1. LaSc2HfAs4 in P2/m, no. 10: ML-r²SCAN resistivity times mean free path along worst axis 26.6 ×10⁻¹⁶ Ω m²
2. YRuGe in Pmmn, no. 59: ML-r²SCAN least unscreened plasma energy over polarisations 2.00 eV
3. SrPd4In2 in I4/mcm, no. 140: ML-r²SCAN elastic constant (C66) 25.3 GPa
4. CoSiIn in I4mm, no. 107: ML-r²SCAN highest plasma frequency 4.56 eV
5. Cu4OBr6 in P1, no. 1: ML-r²SCAN estimated least direct gap 0.63 eV
6. CoSiON in P-4n2, no. 118: ML-r²SCAN+U and HSE06 elastic constant (C66) 76.0 GPa
7. Zn8Se7S in F-43m, Li on Zn's site, in the growth that favours it most: ML-r²SCAN with HSE06 band edges (remark: further charges may be stable) formation energy with Fermi level at valence band top (charge 0) 1.01 eV
8. Ba7Ti2Ta4O21 in R-3m, no. 166: ML-HSE06 estimated least direct gap 4.32 eV
9. Ga6RhPd5 in Cmmm, no. 65: ML-r²SCAN interband ε2 (1 eV) 14.2
10. Zr2Ru3S4O6 in I-42m, no. 121: ML-r²SCAN hole Frohlich coupling 1.08
11. Cd3GeAs2S2 in P-4m2, no. 115: ML-r²SCAN cohesive energy 2.78 eV/atom
12. K2AgI3 in Immm, no. 71: ML-r²SCAN+rVV10 cohesive energy 2.73 eV/atom
13. CdBeF4 in I-4m2, no. 119: ML-r²SCAN distance to the next valence band 0.014 eV
14. ZrRh9Sb2 in P4/mmm: ML-r²SCAN unscreened plasma energy of free electrons 3.77 eV
15. La12Sb9P3Pd8 in Cmcm: ML-r²SCAN+rVV10 interband ε2 (1.5 eV) 15.3
16. Tb3NdTa16 in C2221: ML-r²SCAN permittivity at 633 nm (ε1) -3.4